Predictions of a model fitted to DFT for known or invented materials

HfGeO₄(001) on a tetragonal ZrO₂(001) substrate; ML-r2SCAN+rVV10 with HSE06 band edges; valence band offset ΔE_v (positive if lower in ZrO₂) -0.13 eV
Sc in Rh at 600 K; ML-r2SCAN; GB segregation free energy -0.47 eV
ordered CdS₀.₅Se₀.₅ (space group P-4m2, tetragonal), Cd diffusion via vacancies, ion charge: 2, path: the easiest; ML-r2SCAN+rVV10 on a learned potential's paths; migration energy barrier 0.81 eV
CdGe4Se5 (space group I4); ML-r2SCAN; formation energy per atom -0.26 eV atom⁻¹
AsGd₂O₆Y (space group R-3, rhombohedral), at a temperature of 300 K; ML-r2SCAN+U; isotopically pure lattice thermal conductivity 2.14 W m⁻¹ K⁻¹
monolayer WSi₂N₄/graphite; ML-r2SCAN+rVV10; W_ad (unrelaxed) 0.35 J m⁻²
yttrium (Y) (space group P6₃/mmc, hexagonal), dilute Au solute; ML-r2SCAN; enthalpy of dissolution of the solute from its elemental form -1.11 eV
ordered Mg₀.₂₅Zn₀.₇₅S (space group P-43m, cubic), Mn-on-Mg substitution; ML-HSE06 (remark: further charges may be stable); (0/+) thermodynamic transition level above the valence band edge 0.08 eV
Hg₃In₄S (space group I-42m, tetragonal), (102) surface plane; ML-r2SCAN+rVV10; γ_surf 0.44 J m⁻²
Ni₃PtSr₄ (space group Pmm2, orthorhombic); ML-r2SCAN; formation energy per atom -0.21 eV atom⁻¹
melt-quenched amorphous Cu₅₀Ni₂₄Si₅P₂₁; ML-r2SCAN (remark: a learned potential made the glass); density ρ 7.45 g cm⁻³
SrZn2Al6Te12 (space group P-6); ML-r2SCAN; hole mass 1.14 m_0
O₄RaTm₂ (space group Cmcm, orthorhombic), Mg-on-Tm substitution; an ML model of the study of a defect (r2SCAN, against HSE06's band edges, with one trapped carrier's self-interaction removed) (remark: further charges may be stable); defect formation energy at mid-gap under the most favorable growth conditions 0.36 eV
OsTi/amorphous Al₂O₃ gate stack; ML-r2SCAN (remark: a learned potential made the glass); W_sep (unrelaxed) 3.05 J m⁻²
Cs2MnTiSe4 (space group Fddd); ML-r2SCAN and r2SCAN+rVV10; high-frequency relative permittivity 4.44
glassy (ZrO₂)₀.₅₄₅(Al₂O₃)₀.₂₁₂(TiO₂)₀.₂₄₂; an ML model of a learned potential; density ρ 4.32 g cm⁻³
ordered Mg₀.₅Cd₀.₅S (space group P-4m2, tetragonal), S-on-Cd antisite; ML-r2SCAN with HSE06 band edges (remark: further charges may be stable); (0/+) thermodynamic transition level above the valence band edge 0.94 eV
Ca₇Cs₄Ni₃P₇ (space group Imm2, orthorhombic); ML-r2SCAN; electrical resistivity at 300 K 104 uOhm cm
AlTa₈ (space group Cmcm, orthorhombic), (170) surface plane; ML-r2SCAN; WF 4.19 eV
HgGeF5 (space group P-1); ML-r2SCAN; electronic part of the relative permittivity at the r²SCAN level 2.64
Ca4SrHf5O15 (space group P4/mmm); ML-r2SCAN (remark: without LO-TO splitting); highest optical phonon frequency at Γ 827 cm⁻¹
CuGaMnSe₃ (space group Cc, monoclinic), at a temperature of 300 K; ML-r2SCAN; isotopically pure lattice thermal conductivity 4.9 W m⁻¹ K⁻¹
AgLa₂MnO₂Sb₂ (space group P-4m2, tetragonal); ML-r2SCAN (remark: without LO-TO splitting); highest optical phonon frequency at Γ 385 cm⁻¹
AmCs₁₀Er₂Fr₅O₁₈ (space group C2/m, monoclinic); ML-r2SCAN (remark: without LO-TO splitting); highest optical phonon frequency at Γ 753 cm⁻¹
FISn (space group P4/nmm, tetragonal); ML-r2SCAN; m_e* 0.37 m_0
As₂BeGe (space group I-42d, tetragonal), (102) surface plane; ML-r2SCAN; γ_surf 0.97 J m⁻²
In5AlO4 (space group P4/nmm); ML-r2SCAN; G 22.6 GPa
amorphous Si53Te47; ML-r2SCAN+rVV10 (remark: a learned potential made the glass); density ρ 4.00 g cm⁻³
junction between GaP and InₓGa₁₋ₓP (x = 0.3125) (substrate: Al₀.₁₂₅Ga₀.₈₇₅P(001)); ML-HSE06+SOC (remark: this method failed a lab check); valence band offset ΔE_v (positive if lower in In₀.₃₁₂₅Ga₀.₆₈₇₅P) -0.17 eV
In4SbAs3 (space group Pmn21), (010) surface; ML-r2SCAN+rVV10; γ_surf 0.56 J m⁻²
Ag₃Au₄LaPrZn₃ (space group P2/m, monoclinic); ML-r2SCAN; electrical resistivity at 300 K 30.4 uOhm cm
CaAg/SiGe(110) contact; ML-r2SCAN with HSE06 band edges (remark: this method failed a lab check); n-type SBH 0.67 eV